compound	functional	unrelaxed work of separation [J/m²]
CoSi<sub>2</sub> (110)/monolayer GaTe contact	ML-r²SCAN+rVV10	0.65
NbN (100)/monolayer h-BN contact	ML-r²SCAN+rVV10	0.54
Nb (100)/monolayer MoS<sub>2</sub> contact	ML-r²SCAN+rVV10	3.17
monolayer SnO on TaN(100)	ML-r²SCAN+rVV10	1.64